# Neural-network predictions for materials that may not exist

- diamond(110)/Mg2La interface: ML-r2SCAN with HSE06 band edges (remark: this method failed a lab check) n-type Schottky barrier 4.2 eV
- AlN(0001)/NbRh interface: ML-r2SCAN with HSE06 band edges (remark: this method failed a lab check) n-type Schottky barrier 2.9 eV
- ZnSe(001)/RhTe2 interface: ML-r2SCAN with HSE06 band edges (remark: this method failed a lab check) n-type Schottky barrier 1.7 eV
- 4H-SiC(000-1)/Nb3Pb interface: ML-r2SCAN with HSE06 band edges (remark: this method failed a lab check) n-type Schottky barrier 1.7 eV
- InGaP2(110)/HfNi2Si2 interface: ML-r2SCAN with HSE06 band edges (remark: this method failed a lab check) n-type Schottky barrier 0.8 eV
- AlGaAs2(001)/WSi2 interface: ML-r2SCAN with HSE06 band edges (remark: this method failed a lab check) n-type Schottky barrier 1.0 eV
- GaAs(100)/HfNi2Si2 interface: ML-r2SCAN with HSE06 band edges (remark: this method failed a lab check) n-type Schottky barrier 0.7 eV
- GaSb(100)/Nb3Ir interface: ML-r2SCAN with HSE06 band edges (remark: this method failed a lab check) n-type Schottky barrier 0.4 eV
- Si(111)/ZrB2 interface: ML-r2SCAN with HSE06 band edges (remark: this method failed a lab check) n-type Schottky barrier 0.4 eV
- AlN(0001)/ScB12 interface: ML-r2SCAN with HSE06 band edges (remark: this method failed a lab check) n-type Schottky barrier 2.9 eV
- Si(100)/Sc5Si3 interface, with Te segregated at the interface: ML-r2SCAN with HSE06 band edges (remark: this method failed a lab check) n-type Schottky barrier 0.2 eV
- AlN(0001)/MoNi3 interface: ML-r2SCAN with HSE06 band edges (remark: this method failed a lab check) n-type Schottky barrier 2.7 eV
- ZnO(0001)/V3Pd interface: ML-r2SCAN with HSE06 band edges (remark: this method failed a lab check) n-type Schottky barrier -0.8 eV
- PtBi2 on α-Ga2O3(0001): ML-r2SCAN with HSE06 band edges (remark: this method failed a lab check) n-type Schottky barrier 1.6 eV
- 4H-SiC(000-1)/V3Pt interface: ML-r2SCAN with HSE06 band edges (remark: this method failed a lab check) n-type Schottky barrier 1.2 eV
- Ti3AlC2 on AlGaN2(0001): ML-r2SCAN with HSE06 band edges (remark: this method failed a lab check) n-type Schottky barrier 2.0 eV
- Sc2Sb on ZnO(000-1): ML-r2SCAN with HSE06 band edges (remark: this method failed a lab check) n-type Schottky barrier 0.0 eV
- InGaAs2(110)/TiRe interface: ML-r2SCAN with HSE06 band edges (remark: this method failed a lab check) n-type Schottky barrier -0.2 eV
- β-Ga2O3(-201)/Mo2C interface: ML-r2SCAN with HSE06 band edges (remark: this method failed a lab check) n-type Schottky barrier 0.2 eV
- β-Ga2O3(100)/La4Rh3 interface: ML-r2SCAN with HSE06 band edges (remark: this method failed a lab check) n-type Schottky barrier 0.1 eV
- GaN(10-10)/Zr2Pd interface: ML-r2SCAN with HSE06 band edges (remark: this method failed a lab check) n-type Schottky barrier 0.7 eV
- LaNi3 on GaN(0001): ML-r2SCAN with HSE06 band edges (remark: this method failed a lab check) n-type Schottky barrier 0.7 eV
- AlGaN2(0001)/IrSn2 interface: ML-r2SCAN with HSE06 band edges (remark: this method failed a lab check) n-type Schottky barrier 1.6 eV
- AlN(10-10)/AgZn interface: ML-r2SCAN with HSE06 band edges (remark: this method failed a lab check) n-type Schottky barrier 2.9 eV